Estimates, from a fitted model

For each compound: ML-estimated band gap [eV]; ML-estimated shear modulus [gigapascals]; ML-estimated thermal conductivity [W/(m K)]; ML-estimated volume per atom [Å³]; ML-estimated compression modulus [gigapascals]
Li2Se4W is 1.91, 7.1, 2.32, 26.1, 12.5
LiAlO14 is 2.79, 13.2, 1.71, 13.17, 18.3
CaPr2CoO5 is 2.17, 62, 2.00, 13.61, 126
I4/mmm Sr2NiBr2O2 is 2.62, 27.6, 2.52, 19.46, 49.1
TaAlF8 is 7.27, 30.6, 2.34, 12.88, 32.4
CsTiWO6 is 3.18, 49.0, 1.69, 15.36, 89
CuGaS0.03Se0.97Te is 1.45, 27.2, 3.13, 24.2, 60
Ag1.21Cu1.79PS4 is 2.43, 24.6, 0.71, 18.91, 78
AgAl0.18Ga0.82O2 is 2.58, 51, 4.15, 12.14, 165
Tl2Pt3S4 is 1.42, 14.7, 2.47, 22.0, 39.1
Fm-3m Ba0.91Cu0.09O is 2.65, 33.6, 1.23, 20.3, 76
K1.25Bi3.625Sb3.625Pb3.5Se15 is 0.61, 18.3, 0.55, 28.5, 38.0
Cs1.99NaYTe0.01Br6 is 5.13, 8.8, 0.53, 36.3, 15.9
Fe1.94Cu0.06O3 is 2.20, 74, 10.0, 10.15, 204
KSnAsS4 is 2.11, 10.4, 0.98, 26.6, 17.7
Cd0.9991V0.0009Se is 1.76, 15.2, 7.0, 28.1, 53